These calculated values have been blurred a little, so none is exact

crystal & symmetry & case & method & result \\
\hline
polar orthorhombic HfO2 & - & Ti at a site normally held by Hf adjacent to substitutional Y on the Hf site & approximate HSE06 & transition level above valence band (0/-1) 1.26 eV \\
quartz-type GeO2 & - & N_O-H_i complex & approximate HSE06 & energy gain upon N_O(-1) + H_i(+1) → N_O–H_i(0) 2.62 eV \\
rhombohedral LaAlO3 & R-3c & Mg on the Al sublattice immediately neighbouring the Si-on-Al substitution & approximate HSE06 & binding energy (positive if they attract) (Mg_Al(-1) + Si_Al(+1) → Mg_Al–Si_Al(0)) 0.33 eV \\
zinc-blende AlAs & - & Ru interstitial, q = 0, unpaired electrons: 2 & approximate HSE06 & long-range migration barrier (in all three dimensions) 1.47 eV \\